Properties predicted by machine learning for possibly hypothetical materials:

Calculations on a-In56Te44 with ML-DFT (r2SCAN) (remark: a learned potential made the glass) yield a static dielectric constant ε0 of 29.
With ML-r2SCAN+rVV10, we obtain for a-Se72Sb25Ge3 (remark: a learned potential made the glass) a formation energy per atom of -0.1 eV/atom.
Calculations on a neutral Na vacancy in NaPb4S5 (space group I4/m) (Na-rich) with ML-r2SCAN+rVV10 yield a formation energy of 3.0 eV.
Calculations on C substituting for As in lanthanum arsenide (LaAs2) (space group #14) with ML-DD-RSH-CAM (remark: further charges may be stable) yield a (0/-1) defect level above the top of the valence band of 0.2 eV.
Calculations on Ba2Sr2Sb2O (space group #194) with ML-DFT (r2SCAN) yield a modulus of rigidity of 27 GPa.
Calculations on Ba3PuV3NiO15 (space group #9) with ML-r2SCAN+U, with HSE06's ε∞ yield a low-frequency dielectric constant of 13.
Calculations on a-Te38Se26Ga22Sb14 with ML-r2SCAN+D3 (remark: a learned potential made the glass) yield a formation energy per atom of -0.3 eV/atom.
Calculations on a-SiO2–B2O3–ZrO2 (69.2 mol% SiO2, 25.8 mol% B2O3, 5 mol% ZrO2) with ML-r2SCAN+rVV10 (remark: a learned potential made the glass) yield an elastic modulus of 45 GPa.
Calculations on barium calcium tin bromide (Ba3Ca4Sn9Br32) (space group #146) with ML-r2SCAN+rVV10 yield an effective mass of a hole (m*h) of 4 m_0.
With ML-HSE06 with spin–orbit coupling, we obtain for the Al0.3125Ga0.6875As0.25Sb0.75/Cd0.875Mg0.125S0.8125Se0.1875 heterojunction, pseudomorphic on GaSb(001) (remark: this method failed a lab check) a valence band step from the second layer to the first layer of 1.6 eV.
With ML-DFT (r2SCAN), we obtain for MnInSn (space group Pmm2) an E_form of 0.0 eV/atom.
With ML-r2SCAN with HSE06 band edges, we obtain for a vacancy on the P sublattice in Cd2Ge2AsP3 (space group #5) (remark: further charges may be stable) a (0/-1) defect level above the top of the valence band of 0.6 eV.
With ML-DFT (r2SCAN), we obtain for strontium platinum hafnium oxide (Sr2PtHfO6) (space group #225) a low-frequency dielectric constant of 20.
With ML-r2SCAN+rVV10 with HSE06 band edges, we obtain for the IrO2(110)/monolayer TiS3 junction (remark: this method failed a lab check) a Schottky barrier to the conduction band of 0.1 eV.
Calculations on amorphous Si50Y40Al10 oxide with ML-DFT (r2SCAN) (remark: a learned potential made the glass) yield a formation energy per atom of -3.3 eV/atom.
Calculations on N substituting for O in Sm2GeB2O8 (space group #60) (in the growth environment that most promotes this defect) with ML-r2SCAN with HSE06 band edges (remark: further charges may be stable) yield a formation energy with the Fermi level at midgap of 2.5 eV.